Within ML-DFT-HSE06, TlPbPS4 (Pnma) is found to have a birefringence of 0.100.